# ML estimates for known or invented materials

- GaZr in contact with a-SiO2: ML-r2SCAN meta-GGA (remark: a learned potential made the glass; this method failed a lab check) Φm,eff 4.00 eV
- CsPrS2 (P63/mmc), (10-12) surface, from the bulk band edges: ML-r2SCAN+rVV10 (remark: 4f levels left out) ionisation energy 4.67 eV
- Sr3HfCr6GeO25 (P21/m): ML-r2SCAN meta-GGA high-frequency dielectric constant 3.70
- GeO2 (P4_2/mnm, No. 136), hydrogen interstitial: ML-r2SCAN with HSE06 band edges (remark: further charges may be stable) E(0/+) - E_VBM 3.71 eV
- SrNb2O6 (011) with a LaOS (110) overlayer: ML-r2SCAN+rVV10 (remark: this method failed a lab check) work of separation W_sep 1.19 J/m²
- C22H12S2 (P1, No. 1): ML-r2SCAN+rVV10 direction-averaged phonon thermal conductivity of the isotopically pure crystal at 300 K from the Boltzmann transport equation with r2SCAN 2.80 W/m-K
- Cs2PtC2 (10-10)/ZnO (0001)A junction: ML-r2SCAN+rVV10 with HSE06 band edges valence-band offset (Cs2PtC2 minus ZnO) 2.00 eV
- YPdSn4 (P-6m2, No. 187): ML-r2SCAN meta-GGA plasma frequency ωp 4.59 eV